Surrogate-model predictions for materials that may not exist (not simulated directly).

compound & symmetry & method & ε2 at 5 eV excluding the intraband (Drude) term \\
\hline
Y₂₀Ag₃GeTe₁₂Se₄ & Cm, No. 8 & ML-r2SCAN+rVV10 & 8.30 \\
Pt₂As₃ & R3̄c, No. 167 & ML-r2SCAN & 8.9 \\
Ba₆GeAs & C2/m, No. 12 & ML-r2SCAN+rVV10 & 3.18 \\
La₈ZnNi₄Ir₂Ru & I4/mmm, No. 139 & ML-r2SCAN & 7.54 \\
BaRhAuGa₂ & P4/nmm, No. 129 & ML-r2SCAN & 5.26 \\
Sc₈As₃Se₄ & C2/m, No. 12 & ML-r2SCAN & 7.96 \\
CaHfGa₄Sn₂ & R3̄m, No. 166 & ML-r2SCAN & 6.60 \\
Ca₄RuIrSn₂ & P6̄m2, No. 187 & ML-r2SCAN & 4.54 \\
Ba5Sr2In2Sn11Pt4 & P4/mmm & ML-r2SCAN & 5.98 \\
Sr₂Pt₄CdAs₃ & P4̄m2, No. 115 & ML-r2SCAN & 6.40 \\
Si₃Sn₂Ge₃Se & Immm, No. 71 & ML-r2SCAN & 9.5 \\
YV₂Ir₂ & I4/mmm, No. 139 & ML-r2SCAN & 13.2 \\
KEu₂CuS₆ & Fddd, No. 70 & ML-r2SCAN & 3.95 \\
La4CoZn & C2/c & ML-r2SCAN & 5.06 \\
Th₂Pd₂In & P4/mbm, No. 127 & ML-r2SCAN & 9.2 \\
Pd₅CdAs & P4/mmm, No. 123 & ML-r2SCAN & 4.94 \\
CaAgSn₃ & I4mm, No. 107 & ML-r2SCAN & 4.27 \\
ZnAl₁₂ & P6₃/m, No. 176 & ML-r2SCAN & 1.08 \\
Sc₄BSe₃ & Cmmm, No. 65 & ML-r2SCAN & 7.90 \\
Ca₃LaGaSb₄ & Pmmm, No. 47 & ML-r2SCAN & 8.35 \\
Pt₉AgIn₂ & P4/mmm, No. 123 & ML-r2SCAN & 5.67 \\
YCu2As2 & I4/mmm & ML-r2SCAN & 8.8 \\
Pd₂Pt₂Ga₃Ge & Cm, No. 8 & ML-r2SCAN & 8.02 \\
Ca₆AlCo₁₁Pd₃ & Pm3̄, No. 200 & ML-r2SCAN & 5.01 \\